Estimates, from a fitted model

Columns: ML-estimated shear modulus [GPa]; ML-estimated total thermal conductivity [W/(m K)]
Al3Ta8N5 120 11.9
Ba2Al4Si3Te14 13.4 0.62
Al2Lu2BaO7 89 2.77
Co0.52Pd4.48Zn8 48.8 51
Na0.06Li2.94LaAs2 41.2 2.55
Nd0.3Ce0.7 13.7 7.4
SnP2 34.2 15.0
Sn0.94In0.06C1.017B0.015 77 27.6
Al0.75B0.25 (Fm-3m) 50 125
Ba0.42Ni4Sb9.16Sn2.84 42.0 13.7
Zn3Cr2Si3O12 85 3.72
Ba0.92Ni4Sb5.11Sn6.89 43.2 17.2
SnY6Sm6Sr4O24 68 1.57
NdCoGe2 48.4 17.1
NbCo 81 15.8
RuW 135 44.8
Eu2Si2O7 (C2/m) 53 5.1
NbKNi4Bi4 20.8 8.7
Au9Al3TmDy3C12 42.9 9.5
Si0.9Ga0.1C1.017B0.015 168 79
MoSn2 (P6222) 67 6.9
Pd3Ge4 (C2/m) 42.1 24.3
Ti2CBr (P63/mmc) 76 22.4
CsZnCu3Na3F12 24.2 1.50